Surrogate-model predictions

| crystal | functional | remark | interfacial work of separation [J/m2] |
|---|---|---|---|
| monoclinic NdS2(100) on top of B1 MgO(100) | surrogate r²SCAN+rVV10 | - | 0.59 |
| hexagonal YSi2(10-10) on top of monoclinic Sr2Ru3O10(10-1) | surrogate r²SCAN+rVV10 | - | 4.2 |
| tetragonal BaTiO3(210) on top of cubic AlAs(110) | surrogate r²SCAN+rVV10 | - | 1.01 |
| rutile-type IrO2(101) on top of B1 TbTe(100) | surrogate r²SCAN+rVV10 | - | 2.54 |
| monoclinic NbTe2(20-1) on top of hexagonal Hf5Si3(10-11) | surrogate r²SCAN+rVV10 | - | 1.67 |
| MgCu2-type ScNi2(100) on top of tetragonal LuVO4(110) | surrogate r²SCAN+rVV10 | this method failed a lab check: work of separation | 2.47 |
| hexagonal TlInS2(0001) on top of tetragonal CdGeAs2(101) | surrogate r²SCAN+rVV10 | - | 0.37 |
| bct In(101) on top of cubic NbC(100) | surrogate r²SCAN+rVV10 | - | 1.12 |
| tetragonal NbAs(101) on top of orthorhombic CrB(010) | surrogate r²SCAN+rVV10 | - | 3.84 |
| rhombohedral Ti5Al2C3(0001) on top of hexagonal Nb2AlC(0001) | surrogate r²SCAN+rVV10 | - | 5.1 |
| trigonal Ti2O(10-10) on top of rhombohedral Ni3S2(10-11) | surrogate r²SCAN+rVV10 | - | 4.03 |
| W2B(101)/Ag(001) interface | surrogate r²SCAN+rVV10 | this method has passed no lab check, and failed one on pairs that react | 2.98 |
| t-ZrO2(101) on top of trigonal Pr2O2Se(0001) | surrogate r²SCAN+rVV10 | - | 1.55 |
| Fm-3m CaTe(100) on P-3m1 HfS2(0001) | surrogate r²SCAN+rVV10 | - | 0.33 |
| CaF2-type NiSi2(111) on top of monoclinic Ga2Se3(010) | surrogate r²SCAN+rVV10 | this method failed a lab check: work of separation | 0.77 |
| tetragonal SnO2(110) on top of cubic Ge(111) | surrogate r²SCAN+rVV10 | - | 1.75 |
| C2/m Ta2Te3(20-1) on P42/mnm RuO2(101) | surrogate r²SCAN+rVV10 | - | 0.45 |
| cubic TiC(100) on top of hexagonal NiSb(10-11) | surrogate r²SCAN+rVV10 | - | 2.1 |
| hexagonal Re(0001) on top of cubic PrB6(111) | surrogate r²SCAN+rVV10 | - | 3.35 |
| Fm-3m Pt(111) on P63/mmc Ti(0001) | surrogate r²SCAN+rVV10 | - | 6.52 |
| MoB(112)/Co(0001) interface | surrogate r²SCAN+rVV10 | this method has passed no lab check, and failed one on pairs that react | 4.24 |
| cubic GaSb(110) on top of cubic Si(110) | surrogate r²SCAN+rVV10 | - | 1.61 |
| TaN(10-10) [P-6m2] on top of orthorhombic perovskite SrNbO3(010) | surrogate r²SCAN+rVV10 | - | 2.4 |
| cubic Fe(110) on top of 3R-CuCrO2(1-102) | surrogate r²SCAN+rVV10 | this method failed a lab check: work of separation | 1.9 |